ML estimates for possibly hypothetical materials

A neutral O-site vacancy (V_O) in palladium tantalum oxide (PdTa₂O₇) (space group P2, monoclinic) (at the O-rich extreme) was studied in ML-r2SCAN, where its ΔE_f equals 1.94 eV.